Estimates, from a fitted model

# ML-estimated elastic constant C11 [GPa]; ML-estimated formation enthalpy [eV per atom]; ML-estimated volume per atom [Å³/atom]; ML-estimated bulk modulus [GPa]; ML-estimated shear modulus [gigapascals]
CeRu3.9Os0.1Sb12 = 178 -0.36 23 97 56
NiIn3Ba = 86 -0.43 25 52 27.0
Ga0.8Rh5.52Ni0.8Ti0.88 = 330 -0.47 13.7 229 103
Nb0.0352Al0.8Co6.32W0.8448 = 277 -0.09 11.6 208 100
IrNi3Nb6Mg9O29 = 264 -2.7 10.6 163 77
Ta0.5W0.5 = 372 -0.10 16.8 252 93
BiNaCs2I6 = 24.7 -1.1 45 12.7 7.1
Ag0.97Au0.03 = 128 0.00 17.1 106 31.0
Ni4CdZr = 234 -0.37 13.6 167 69
Nb0.73Co2.27 = 309 -0.15 12.2 217 97
Ga5IrFe3O14 = 285 -1.9 10.3 201 76
Pb3MgTa2O9 = 165 -2.4 13.4 111 62
Sn3Cr = 99 -0.02 22 68 31.2
Hf0.88Y0.12O1.909 = 382 -3.9 11.7 189 93
V4GdLu3O16 = 239 -3.1 13.2 137 52
Nb0.4Mo0.6 = 385 -0.12 16.4 227 90
GaTi = 206 -0.48 16.0 116 77
Cs2AgIn0.03Bi0.97Br6 = 40.6 -1.3 36 23.7 8.9
P12Zr = 116 -0.28 19.3 41.6 32.8
Cd12Ru4La = 140 -0.04 20 92 39.0
GdFe2P2C = 278 -0.75 13.4 143 88
LuGa6Fe4O15 = 273 -2.2 10.7 194 71
Cr2NaRb3S8 = 32.5 -1.0 28 17.3 8.0
CuTa2 [Fm-3m, cubic] = 282 0.02 16.0 201 78
V3.89Si0.11 = 242 -0.09 13.7 167 46.1
V0.53Re0.47 = 484 -0.35 13.9 278 146
Mn3Sc2Si1.5Ge1.5O12 = 245 -2.8 11.4 145 66
Cu0.94Fe0.06O = 206 -0.8 10.6 133 36.7
F2 = 6.3 -0.22 15.2 4.01 3.52
BiAgRb2Br6 [Fm-3m, cubic] = 40.5 -1.2 35 23.5 8.3
In10MgO16 = 243 -2.0 12.8 169 61
Cr0.2Ta1.8C0.92 = 460 -0.58 13.4 273 141